The following values are all machine-learning estimates of the named functional's results, rather than calculations or measurements. Some random noise has been added.

Using ML-estimated HSE06, we find that the complex binding energy (sum of the two neutral formation energies minus that of the neutral pair) for the 1NN complex of the O monovacancy with Cu at a site normally held by Al in α-Al2O3 is about 5.3 eV.
For reference, the ML-estimated r2SCAN bulk-to-interface transfer energy (dopant energy at the best interface site minus that in the semiconductor) for the Au/Si(001) heterointerface hosting interstitial Al (remark: an idealized interface) is -3.14 eV.
With the ML-estimated r2SCAN+rVV10 functional, the relaxed interfacial work of separation for a film of In(101) on Ta-ended TaB2(0001) (aluminium diboride structure) with S at an areal density of 5.4 nm^-2 at the interface (remark: this method has passed no lab check, and failed one on pairs that react) works out to 1.1 J/m².
In the ML-estimated r2SCAN+rVV10 description of the Sb(0001)/Si-ended W5Si3(110) (W5Si3 structure) interface after the addition of N at 0.50 monolayer coverage (remark: this method has passed no lab check, and failed one on pairs that react), the relaxed adhesion energy (work per area to split the interface, minimized over which surface keeps the impurity) is 0.8 J/m².
For a system consisting of F at an interstitial site at the interface between RhSi and Si(001) (remark: an idealized interface), the ML-estimated r2SCAN segregation energy per dopant atom is -1.7 eV.
In the ML-estimated r2SCAN description of the Cr interstitial at the junction of ZrSi and Si(110) (remark: an idealized interface), the solute segregation energy (energy with the dopant at its preferred interface site less that with it in the semiconductor) is -2.2 eV.
ML-estimated r2SCAN+rVV10 predicts the relaxed interfacial work of separation for a layer of Sn(100) on a substrate of CoSi2(111) (fluorite structure) with 4.1 atoms of O per square nanometre sandwiched between them (remark: this method has passed no lab check, and failed one on pairs that react) to be 1.80 J/m².
Here the relaxed work of separation for B-ended NbB2(0001) (aluminium diboride structure) covered first with F at 0.92 monolayer coverage and then with Au(111) (remark: not checked against measurements) is given by ML-estimated r2SCAN as 0.02 J/m2.
Question: For an extra Ru atom between lattice sites at an interface site in the Nb3Au2/SiGe(110) stack (remark: an idealized interface), what is the bulk-to-interface segregation energy in ML-estimated r2SCAN? Answer: -2.27 eV.
If ML-estimated r2SCAN is used for Na at an interstitial site sitting between the amorphous SiO2 film and the Si(001) surface (remark: an idealized interface; a learned potential made the glass), the resulting segregation energy per dopant atom is -3.5 eV.
For Au(111) in contact with Sr-ended cubic perovskite-type SrVO3(001) across an interface containing O impurities at 9.1e14 cm⁻² (remark: this method has passed no lab check, and failed one on pairs that react), ML-estimated r2SCAN+rVV10 gives the film-substrate work of separation (including relaxation, with the impurity remaining on the surface where it is more stable) as 1.3 J/m².
